Estimated by a model fitted to DFT

monoclinic HfO2, K_Hf-Ta_Hf pair
functional: ML-HSE06
binding energy of the complex formed via K_Hf(+1) + Ta_Hf(+1) → K_Hf–Ta_Hf(+2): 0 eV

monoclinic Ga2O3, nearest-neighbor pair of a Ni_i interstitial and Na on the Ga site
functional: ML-HSE06
binding energy with pair and constituents neutral: 5.7 eV

ZnO, interstitial Co atom in the +1 charge state, wurtzite
functional: ML-HSE06
long-range migration barrier: 0.76 eV

Al2O3, Sn(i) in charge state +2, θ-phase
functional: ML-predicted HSE06
rate-limiting migration barrier: 1.22 eV